Machine-learning estimates, not calculations

estimated r²SCAN run on bulk 2H-tungsten disulfide, interstitial vanadium diffusion, charge state +1 finished: migration barrier = 1.05 eV